Machine-learning estimates, not calculations

ML-HSE06 gives Re on In's site next to Zr on In's site in bixbyite In2O3 (space group Ia-3) an Eb for (Re(In)-Zr(In))^••• formed from Re(In)^•• + Zr(In)^• (positive = bound) of -0.58 eV. surrogate HSE06 predicts that the Nb–Be complex (Nb(Zn)–Be(Zn)) in wurtzite ZnO has an Eb for (Be(Zn)-Nb(Zn))^••• formed from Be(Zn)^× + Nb(Zn)^••• (positive = bound) of 0.2 eV. surrogate HSE06 gives the Na–S complex (Na(i)–S(C)) in 4H-SiC (space group P6_3mc) an Eb for neutral pair from neutral constituents (positive = bound) of 0.46 eV. ML-estimated HSE06 predicts that the N–Cl complex (N(i)–Cl(i)) in zinc-blende AlAs (space group F-43m) has an Eb for (Cl(i)-N(i))′′ formed from Cl(i)′ + N(i)′ (positive = bound) of 0.19 eV. estimated HSE06 predicts that the N–Al complex (N(Ge)–Al(Ge)) in zinc-blende Si0.5Ge0.5 (space group F-43m) (an ordered alloy) (remark: shallow levels aren't counted) has a (-1/-2) charge transition level below the CBM of 0.09 eV. estimated HSE06 gives the La–In complex (La(Hf)–In(Hf)) in m-HfO2 (remark: shallow levels aren't counted) a (+1/0) charge transition level above the VBM of 0.35 eV. surrogate r²SCAN predicts that Ru(i) diffusion in wurtzite BeO (q=+3) has a migration barrier of 2.1 eV. ML-estimated HSE06 predicts that the Mn–Se complex (Mn(i)–Se(Ge)) in α-Ge has an Eb for EF at midgap (positive = bound) of 0.02 eV.